Learned estimates of DFT results for known or invented materials (not first-principles results)

Calculations on a pair of Ga_Sb and Sb_Ga antisite defects in ordered GaSb0.5P0.5 (I-42d) (charge: 0) with ML-r2SCAN+rVV10 yield a site-exchange energy for two neighboring atoms of 1.7 eV. With ML-r²SCAN, we obtain for a pair of Mn_Pt and Pt_Mn antisite defects in F6 Mn1 Pt1 (P-1) (charge: 0) a site-exchange energy for two neighboring atoms of 1.4 eV.